Machine-learning estimates for materials that may not exist (not calculations).

1. FeAl3Si2(110)/Ge(111) stack, fit 2: ML-r²SCAN+rVV10 (remark: this method failed a lab check) W_sep 2.1 J/m^2
2. CdO(100)/SrTiO3(100) stack: ML-r²SCAN+rVV10 (remark: this method failed a lab check) W_sep 1.6 J/m^2
3. P4/nmm Ba2OTe(001) on Fm-3m HfO2(111): ML-r²SCAN+rVV10 (remark: this method failed a lab check) W_sep 0.4 J/m^2
4. YPd3(111)/CuAlTe2(001) stack: ML-r²SCAN+rVV10 (remark: this method failed a lab check) W_sep 1.8 J/m^2
5. Y4C5(010)/Au(100) stack: ML-r²SCAN+rVV10 (remark: this method failed a lab check) W_sep 2.9 J/m^2
6. SnO2(101)/RuSi(100) stack: ML-r²SCAN+rVV10 (remark: this method failed a lab check) W_sep 2.5 J/m^2
7. FeNi(101)/tetragonal GeO2(100) stack: ML-r²SCAN+rVV10 (remark: this method failed a lab check) W_sep 1.9 J/m^2
8. Im-3m Na(110) on R-3m SrCN2(11-20): ML-r²SCAN+rVV10 (remark: this method failed a lab check) W_sep 0.4 J/m^2
9. BaPd(010)/Bi2Te3(0001) stack, fit 2: ML-r²SCAN+rVV10 (remark: this method failed a lab check) W_sep 0.9 J/m^2
10. Fm-3m Au(100) on I-42d CuInS2(101): ML-r²SCAN+rVV10 (remark: this method failed a lab check) W_sep 1.2 J/m^2
11. MgF2(100)/cubic GeTe(111) stack: ML-r²SCAN+rVV10 (remark: this method failed a lab check) W_sep 0.2 J/m^2
12. LiF(100)/δ-NbN(100) stack: ML-r²SCAN+rVV10 (remark: this method failed a lab check) W_sep 0.6 J/m^2
13. VRh3(100)/AlP(100) stack, fit 2: ML-r²SCAN+rVV10 (remark: this method failed a lab check) W_sep 4.1 J/m^2
14. Gd3BiO3(100)/Cu3Sn(100) stack: ML-r²SCAN+rVV10 (remark: this method failed a lab check) W_sep 1.4 J/m^2
15. Sb2Te(0001)/Au(111) stack, fit 2: ML-r²SCAN+rVV10 (remark: this method failed a lab check) W_sep 1.0 J/m^2
16. CoSn(10-10)/Ag2SiS3(001) stack: ML-r²SCAN+rVV10 (remark: this method failed a lab check) W_sep 1.3 J/m^2
17. SmRh(111)/trigonal SiO2(10-10) stack: ML-r²SCAN+rVV10 (remark: this method failed a lab check) W_sep 3.2 J/m^2
18. P63/mmc Mg(0001) on R-3m BaSiF6(11-20): ML-r²SCAN+rVV10 (remark: this method failed a lab check) W_sep 0.2 J/m^2
19. YSe(100)/InP(100) stack: ML-r²SCAN+rVV10 (remark: this method failed a lab check) W_sep 1.3 J/m^2
20. Sr2Nb2O7(010)/Th3N4(0001) stack, fit 2: ML-r²SCAN+rVV10 (remark: this method failed a lab check) W_sep 0.9 J/m^2
21. hexagonal NbN(10-11)/BaSi2O5(100) stack: ML-r²SCAN+rVV10 (remark: this method failed a lab check) W_sep 1.0 J/m^2
22. VFeSb(110)/Cu2ZnGeS4(110) stack: ML-r²SCAN+rVV10 (remark: this method failed a lab check) W_sep 1.8 J/m^2
23. bcc W(111)/CdCl2(0001) stack: ML-r²SCAN+rVV10 (remark: this method failed a lab check) W_sep 0.7 J/m^2
24. BaS(100)/BaAl2Te4(100) stack: ML-r²SCAN+rVV10 (remark: this method failed a lab check) W_sep 0.3 J/m^2